compound; space group; theory; remark; result
monoclinic Ta3Be2Bi3O14; P2_1/c; ML-HSE06 hybrid DFT; -; high-frequency dielectric constant ε∞ 5.06
YPd3/Ga2AsP (001) Schottky contact; -; ML-r2SCAN meta-GGA; -; interface energy 0.26 J m⁻²
TiAl (101) on an aluminium diboride-structured ScB2 (10−11) substrate; -; ML-r²SCAN+rVV10; this method failed a lab check; work of separation W_sep 3.21 J m⁻²
Fm-3m Pt(111) on P-6m2 NbN(10-11); -; ML-r²SCAN+rVV10; this method failed a lab check; work of separation W_sep 5.09 J m⁻²
ZrTe2/single-layer HfS2 contact; -; ML-r²SCAN+rVV10 with HSE06 band edges; this method failed a lab check; barrier height ΦBn 0.29 eV
orthorhombic Zr3Sc2Ge4; Pnma; ML-r2SCAN meta-GGA; -; compression modulus 115 GPa
orthorhombic NbLa2CI5; Cmcm; ML-r²SCAN+D4; -; modulus of rigidity (G) 13.7 GPa
monoclinic Mn6YSr3O14; P2_1/m; ML-r2SCAN meta-GGA; -; compression modulus 155 GPa